Estimated by a model fitted to DFT

1. P-3m1 HfSe2(0001)/P42/mnm ZnF2(100) interface: surrogate r2SCAN+rVV10 work per unit area to separate the interface into two free surfaces 0.2 J/m^2
2. P213 PtAl(110)/Pm-3m Ca3BiN(110) interface: surrogate r2SCAN+rVV10 (remark: this method failed a lab check: work of separation) work per unit area to separate the interface into two free surfaces 2.3 J/m^2
3. Pm-3m YMg(110)/P42/mnm MgF2(110) interface: surrogate r2SCAN+rVV10 (remark: this method failed a lab check: work of separation) work per unit area to separate the interface into two free surfaces 0.9 J/m^2
4. I4/mmm MoSi2(110)/Fm-3m NbN(100) interface: surrogate r2SCAN+rVV10 work per unit area to separate the interface into two free surfaces 2.6 J/m^2
5. P63/mcm Sc5Ge3(10-11)/R-3m RbYS2(10-14) interface: surrogate r2SCAN+rVV10 (remark: this method failed a lab check: work of separation) work per unit area to separate the interface into two free surfaces 1 J/m^2
6. P63/mmc Zr2InN(0001) on Cmcm LaRh(111): surrogate r2SCAN+rVV10 work per unit area to separate the interface into two free surfaces 3 J/m^2
7. Pm-3m MgAu(110)/P63/m Ti3Se4(10-10) interface: surrogate r2SCAN+rVV10 work per unit area to separate the interface into two free surfaces 1.1 J/m^2
8. P63mc CdS(0001)B/R-3m TlBiS2(0001) interface: surrogate r2SCAN+rVV10 work per unit area to separate the interface into two free surfaces 0.6 J/m^2